README: all listed values are machine-learned estimates of what the stated method would give and should not be cited as calculations or measurements. Some random noise has been added.

Surrogate HSE06 | the magnesium-vacancy pair (Mg$_{Cu}$–V$_{O}$) in cuprous oxide (Pn-3m) | pair binding energy (energy released on pairing) for neutral defects | 0.7 eV
For a chlorine interstitial adjacent to nitrogen substituting for selenium in 2H-tungsten(IV) selenide (P6_3/mmc), the surrogate HSE06 binding energy for neutral defects (> 0 is attractive) is 2.0 eV.
Surrogate HSE06 | the bismuth–silver complex (Bi_Ga–Ag_i) in gallium nitride | complex binding energy (neutral defects, positive if bound) | 0.6 eV
The surrogate HSE06 prediction for the association energy for neutral defects (positive means attraction) of Ag on Si's site next to H on C's site in 3C-SiC (F-43m) is 2.9 eV.
The surrogate HSE06 number for the binding energy (positive if they attract) (between neutral defects) of Co on Hf's site next to interstitial Mo in HfSiO4 (I41/amd) is 8.0 eV.
With the surrogate HSE06 functional, the binding energy (positive if they attract) (between neutral defects) for a Co–Ta defect pair (Co$_\text{i}$–Ta$_\text{i}$) in C-type yttrium(III) oxide works out to 2.6 eV.
